Estimates, from a fitted model

# ML-estimated heat of formation [eV/atom]; ML-estimated Young's modulus [GPa]
Ag1.7622Na0.0178S (silver sodium sulfide) (#225): -0.12 32
manganese(III) chloride (MnCl3) (#167): -1.27 27
LuBr3: -2.12 24
Al3Er7Nd2S12Se6: -2.03 80
Cr3B2 (Pnma): -0.38 470
Ti2Ni3 (P4/nmm): -0.39 130
Cd2Ge (cadmium germanide): 0.01 66
RuSi2 (ruthenium silicide): -0.50 270
intermetallic NiSn2: -0.24 100
Ga2Sb (gallium antimonide) (#129): -0.07 58
intermetallic Dy2Sr: 0.01 32
Mg2O5S: -2.49 100
Zn2O (zinc oxide): -0.97 67
WPt: -0.23 440
CsAuBr4 (cesium gold bromide): -0.88 12
Ir3O2 (iridium oxide): -0.24 230